Calculated results with some random noise added

## wurtzite AlN, Mg on the Al sublattice in the first coordination shell of Mg on the Al sublattice
approximate HSE06 results
-1/-2 level, VBM-referenced: 1.34 eV

## wurtzite ZnO, nearest-neighbor pair of a S_O substitution and copper on the zinc site
approximate HSE06 results
remark: Cu_Zn–S_O can rearrange into a lower defect
thermodynamic charge transition level (+2/+1) from the valence band: 0.44 eV

## monoclinic HfO2, S on O's site next to Zr on Hf's site
approximate HSE06 results
thermodynamic charge transition level (+2/0) from the valence band: 1.82 eV

## cubic Y2O3 (Ia-3), nearest-neighbor pair of N on the O site and substitutional Ge on the Y sublattice
approximate HSE06 results
0/-2 charge-state transition energy above the VBM: 4.34 eV

## α-Al2O3, Cu interstitial paired with Zn occupying one Al site at nearest-neighbour distance
approximate HSE06 results
remark: the host may rearrange around Zn_Al–Cu_i(-2); Zn_Al–Cu_i can rearrange into a lower defect
transition level above valence band (0/-2): 7.69 eV

## HfZrO4 (Pc), single W atom replacing Hf in the first coordination shell of the O monovacancy, an ordered alloy
approximate HSE06 results
location of ε(+1/0) above the valence band edge: 3.46 eV

## diamond cubic Si, Ge_Si-F_i complex
approximate HSE06 results
thermodynamic +1/-1 level above the valence band: 0.57 eV

## zircon-type HfSiO4, complex of nitrogen on the oxygen site and silicon at a hafnium site
approximate HSE06 results
remark: N_O–Si_Hf(+4) may not be converged
transition level above valence band (+4/+3): 1.17 eV